formula	space group	case	theory	remark	result
orthorhombic HfO12Ti4Zr	Imm2	N_O	ML-r2SCAN with HSE06 band edges	further charges may be stable	donor level (0/+) above Ev 1.37 eV
trigonal ClO5Rb3	P3_121	-	ML-r2SCAN0	-	εs 5.73
Au3In/AlP(001)	-	-	ML-r2SCAN with HSE06 band edges	this method failed a lab check	φBn 0.97 eV
triclinic C9H7BrN2	P-1	-	ML-r2SCAN+rVV10	-	electron effective mass 5.2 m_e
cubic AsLiSr	F-43m	V_Li, growth conditions giving the lowest defect formation energy	ML-r2SCAN with HSE06 band edges	further charges may be stable	defect formation enthalpy with the Fermi energy at midgap 0.27 eV
Cd(10-10)–1L-GeSe interface	-	-	ML-r2SCAN+rVV10	-	unrelaxed work of separation W_sep 0.55 J/m2
double-layer LiReO2F4	-	-	ML-r2SCAN+rVV10	this method failed a lab check	work of adhesion (Wad) 0.296 J/m2
V3Pt2	I4/mmm	(213) surface	ML-DFT-r2SCAN	-	surface energy σ 2.32 J/m2
trigonal BaGe3Mg2Te6	P-3m1	-	ML-HSE06+D3	-	estimated Eg 1.31 eV
orthorhombic Li2O9Ru2Zn2	Pbcn	-	ML-DFT-r2SCAN	-	compression modulus 95 GPa
α-chromium	-	isolated In solute atom	ML-DFT-r2SCAN	-	solution enthalpy referenced to the pure solute element 1.23 eV
monoclinic Ag2B2Se3Te	P2_1	-	ML-DFT-HSE06	-	estimated Eg 2.25 eV